Estimated by a model fitted to DFT

rutile-type IrO$_2$(100)/orthorhombic Sr$_2$SnS$_4$(100) junction by estimated r²SCAN+rVV10 (remark: this method failed a lab check: work of separation) → work per unit area to separate the interface into two free surfaces 1.1 J/m^2
R-3m RbYS2(11-20) on I4/mmm Ca4As2O(101) by estimated r²SCAN+rVV10 → work per unit area to separate the interface into two free surfaces 0.79 J/m^2
Cmcm LaRh(001) on I4/mmm Gd2BiO2(001) by estimated r²SCAN+rVV10 → work per unit area to separate the interface into two free surfaces 2.37 J/m^2
cubic YB$_{12}$(110)/tetragonal Cu$_2$HgGeS$_4$(110) junction by estimated r²SCAN+rVV10 (remark: this method failed a lab check: work of separation) → work per unit area to separate the interface into two free surfaces 1.91 J/m^2